{"compound": "Nb3MoGa2C2", "space_group": "Pnma", "system": "(001) surface", "method": "ML-DFT (PBEsol)", "surface energy [J/m2]": 2.08}
{"compound": "Ac2SiO5", "space_group": "P21/c", "system": "Si migration by the interstitial mechanism, charge: 2, path: the easiest", "method": "ML-r2SCAN on a learned potential's paths", "migration barrier [eV]": 1.04}
{"compound": "amorphous Si0.81B0.13Zr0.06O1.11N0.55", "method": "ML-r2SCAN+rVV10", "remark": "a learned potential made the glass", "density [g/cm³]": 2.64}
{"compound": "Fe(110)–Si-ended V3Si(111) (A15 structure) interface", "method": "ML-r2SCAN+rVV10", "remark": "this method failed a lab check", "work of separation [J/m²]": 4.17}